Machine-learning estimates for real and hypothetical materials.

When amorphous Cu0.7Ni0.15Zr0.15 is calculated with ML-DFT-r2SCAN (remark: a learned potential made the glass; the modulus is about 15% above a fully relaxed glass's), the elastic modulus is 98 GPa. We ran ML-r2SCAN+rVV10 on amorphous Si69C31 at 2.342 g/cm³ (remark: a learned potential made the glass) and found that its elastic modulus is 146 GPa. When amorphous Ta65La21Y7Te7 oxide is calculated with ML-r2SCAN+rVV10 (remark: a learned potential made the glass), the elastic modulus is 84 GPa. We ran ML-DFT-r2SCAN on amorphous Mo82Ni18 (remark: a learned potential made the glass; the modulus is about 15% above a fully relaxed glass's) and found that its elastic modulus is 168 GPa. We ran ML-r2SCAN+rVV10 on amorphous InBaNbAlOxNy (In:Ba:Nb:Al = 59:26:8:7, O:N = 83:17) (remark: a learned potential made the glass) and found that its elastic modulus is 72 GPa. When amorphous Ta58Hf34Ba8 oxide is calculated with ML-r2SCAN+rVV10 (remark: a learned potential made the glass), the elastic modulus is 100 GPa. We ran ML-DFT-r2SCAN on amorphous Fe70P14Sc16 (remark: a learned potential made the glass; the modulus is about 15% above a fully relaxed glass's) and found that its elastic modulus is 121 GPa. We ran ML-r2SCAN+rVV10 on amorphous Ge0.23Te0.11S0.66 (remark: a learned potential made the glass) and found that its elastic modulus is 13 GPa. When amorphous B60Co22Si18 oxide is calculated with ML-r2SCAN+rVV10 (remark: a learned potential made the glass), the elastic modulus is 41 GPa. When amorphous SiBOxNy (Si:B = 79:21, O:N = 62:38) is calculated with ML-r2SCAN+rVV10 (remark: a learned potential made the glass), the elastic modulus is 113 GPa. When amorphous Zn0.7Ge0.15W0.15O1.45 is calculated with ML-r2SCAN+rVV10 (remark: a learned potential made the glass), the elastic modulus is 75 GPa. We ran ML-r2SCAN+rVV10 on amorphous Fe68B18W14 oxynitride with 41% N (remark: a learned potential made the glass) and found that its elastic modulus is 99 GPa. We ran ML-DFT-r2SCAN on amorphous W0.44Ca0.09Y0.08N0.39 (remark: a learned potential made the glass; the modulus is about 15% above a fully relaxed glass's) and found that its elastic modulus is 153 GPa. When amorphous Si0.54Zr0.28Ti0.13Ge0.05O2 is calculated with ML-r2SCAN+rVV10 (remark: a learned potential made the glass), the elastic modulus is 75 GPa. When amorphous Zr0.54P0.12Te0.16Se0.18 is calculated with ML-r2SCAN+rVV10 (remark: a learned potential made the glass), the elastic modulus is 82 GPa. When amorphous Ta0.79Zr0.21 is calculated with ML-DFT-r2SCAN (remark: a learned potential made the glass; the modulus is about 15% above a fully relaxed glass's), the elastic modulus is 110 GPa. We ran ML-r2SCAN+rVV10 on amorphous W0.49Mg0.28Zn0.13Ga0.1O2.03 (remark: a learned potential made the glass) and found that its elastic modulus is 57 GPa. When amorphous SiAlYOxNy (Si:Al:Y = 64:22:14, O:N = 35:65) is calculated with ML-r2SCAN+rVV10 (remark: a learned potential made the glass), the elastic modulus is 178 GPa. When amorphous In96Ta4 oxynitride with 45% N is calculated with ML-r2SCAN+rVV10 (remark: a learned potential made the glass), the elastic modulus is 105 GPa. When amorphous ZrOxNy (O:N = 88:12) is calculated with ML-r2SCAN+rVV10 (remark: a learned potential made the glass), the elastic modulus is 144 GPa. When amorphous Cu41Ni29Ta21C9 is calculated with ML-DFT-r2SCAN (remark: a learned potential made the glass; the modulus is about 15% above a fully relaxed glass's), the elastic modulus is 124 GPa. When amorphous Ta0.38B0.62 (mass density 2.560 g cm⁻³) is calculated with ML-r2SCAN+rVV10 (remark: a learned potential made the glass), the elastic modulus is 362 GPa. We ran ML-r2SCAN+rVV10 on amorphous Y0.29Te0.61Se0.1 (remark: a learned potential made the glass) and found that its elastic modulus is 33 GPa. When amorphous SiBLaOxNy (Si:B:La = 73:19:8, O:N = 86:14) is calculated with ML-r2SCAN+rVV10 (remark: a learned potential made the glass), the elastic modulus is 71 GPa.